Machine-learning estimates, not calculations

Formula  Space group  System  Theory  Result
Al2O3  R-3c  Sr migration by the vacancy mechanism, corundum, on Al's site, paired with a vacancy of Al, charge -4  estimated HSE06  migration barrier 2.65 eV
4H-SiC  P63mc  Mg on C's site next to N on C's site  estimated HSE06  binding energy (positive if they attract) (Mg_C(-2) + N_C(+1) → Mg_C–N_C(-1)) 1.31 eV